Neural-network predictions (not calculations)

At the ML-r²SCAN+U level, O55P9S6V10 (P-1) shows a stiffness coefficient c66 of 49.9 GPa.
According to ML-DFT-r2SCAN, BGePScTi (P2) has a resistivity–mean free path product along the best axis of 14.8 ×10⁻¹⁶ Ω m².